Rough figures, taken from calculations and perturbed at random

Hf0.5Zr0.5O2 in hafnia's polar orthorhombic form, with Hf and Zr in alternate (001) planes, H interstitial and the Sc-on-Hf substitution side by side / approximate HSE06 / binding energy (positive if they attract) (between neutral defects) 4.88 eV